# Predictions of a model fitted to DFT for known or invented materials (not calculations)

At the ML-DFT-r2SCAN level, Ce2IrSc8 (P4/mmm, #123) shows a real part of the dielectric function at 633 nm of -1.8.

According to ML-DFT-r2SCAN, BaRhNbSi2 (I4mm) (remark: probably metallic, and in good metals electrons carry most of the heat) has a minimum lattice thermal conductivity κ_min of 0.700 W m-1 K-1.

At the ML-r2SCAN+U shifted to the HSE06 gap level, Mg5Nb(PO4)6 (P1) shows a Δn at 589 nm of 0.27.

According to ML-r2SCAN+U, BaF6V (P-1, #2) has a paramagnetic Curie–Weiss temperature of 3 K.

According to ML-r2SCAN shifted to the HSE06 gap, Sr2Mg(FeO3)2 (R-3m) has an Abbe value of 23.3.

At the ML-r2SCAN+rVV10 level, Ga2Ge3O9 (P63/m, #176) shows an elastic tensor component C33 of 214 GPa.

At the ML-DFT-r2SCAN level, Fe10Zn (C2/m) shows a solar absorptivity of the opaque material of 37.1 %.

According to ML-DFT-r2SCAN, AlGaO6Zn3 (R3m, #160) (temperature: 300 K) has a four-phonon percentage of the total scattering rate of heat-carrying phonons of 6.0.

At the ML-DFT-r2SCAN level, BiGe2HfO8 (I-4m2, #119) shows a R at λ = 633 nm of 14.5 %.

At the ML-DFT-r2SCAN level, KClO2 (Cmcm) shows an estimated volume deformation potential of the minimum direct band gap of 1.00 eV.

At the ML-DFT-r2SCAN level, Mg2Rh5Zn (I4/mmm, #139) shows a bulk modulus of 173 GPa.

At the ML-DFT-r2SCAN level, AlCCoGe (Pmmm, #47) shows a smallest principal Drude plasma energy ħω_p of 2.73 eV.